# Approximate values from a learned model for materials that may not exist (not first-principles results)

With ML-DFT (r2SCAN), we obtain for V2Rh3Pd3 [Pmmm] a CIELAB lightness L* of 87.4.
With ML-DFT (r2SCAN), we obtain for Rh2NiGa [P4/mmm] a CIELAB lightness L* of 82.2.
With ML-DFT (r2SCAN), we obtain for Cr4BaRh [P4/mmm] a CIELAB lightness L* of 75.0.
Calculations on La2SnCu3Ga4 [P-4m2] with ML-DFT (r2SCAN) yield a CIELAB lightness L* of 79.2.
With ML-DFT (r2SCAN), we obtain for Ti3Mn2Cr4Po12 [C2/m] a CIELAB lightness L* of 70.6.
With ML-DFT (r2SCAN), we obtain for ZrTiMo3PPd3 [I4/m] a CIELAB lightness L* of 80.5.
With ML-DFT (r2SCAN), we obtain for RhRuIrGa [F-43m] a CIELAB lightness L* of 83.6.
With ML-r2SCAN+rVV10, we obtain for Ba6Ir2Rh [P-31m] a CIELAB lightness L* of 68.9.
Calculations on Ti3Nb2Ge3 [P6_3/mcm] with ML-DFT (r2SCAN) yield a CIELAB lightness L* of 78.4.
With ML-DFT (r2SCAN), we obtain for BaNiSn2 [R-3m] a CIELAB lightness L* of 67.1.
With ML-DFT (r2SCAN), we obtain for LaAuPd2 [I4/mmm] a CIELAB lightness L* of 72.7.
Calculations on Sc3AlC [Pm-3m] with ML-DFT (r2SCAN) yield a CIELAB lightness L* of 74.2.
Calculations on Hf4Sc3As10 [P4/nmm] with ML-DFT (r2SCAN) yield a CIELAB lightness L* of 77.3.
Calculations on HfRh8Ag2 [C2/m] with ML-DFT (r2SCAN) yield a CIELAB lightness L* of 87.2.
Calculations on Fe6CoPt2 [I4/mmm] with ML-DFT (r2SCAN) yield a CIELAB lightness L* of 80.1.
Calculations on BaZnIn2Al [I-4m2] with ML-DFT (r2SCAN) yield a CIELAB lightness L* of 81.0.
With ML-DFT (r2SCAN), we obtain for HfLi3Sb2 [I4mm] a CIELAB lightness L* of 66.4.
Calculations on Sc12Ag2Ir5Rh5 [Cm] with ML-DFT (r2SCAN) yield a CIELAB lightness L* of 74.4.
Calculations on Ba2CuZn4Ga3 [P-4m2] with ML-DFT (r2SCAN) yield a CIELAB lightness L* of 80.8.
With ML-DFT (r2SCAN), we obtain for TaPd4Zn5 [P4/mmm] a CIELAB lightness L* of 80.9.
Calculations on Sc4GeC2Sb [P-6m2] with ML-DFT (r2SCAN) yield a CIELAB lightness L* of 77.7.
With ML-DFT (r2SCAN), we obtain for SrYZn2Ge2 [P6_3/mmc] a CIELAB lightness L* of 76.3.
With ML-DFT (r2SCAN), we obtain for ScNi4AsP [P2] a CIELAB lightness L* of 75.7.
Calculations on PuPtP [P6_3/mmc] with ML-DFT (r2SCAN) yield a CIELAB lightness L* of 73.0.